ML estimates for possibly hypothetical materials (not calculations).

C13H10ClNO2 (space group P-1) by ML-r2SCAN+rVV10 -> conduction-band effective mass 7 m0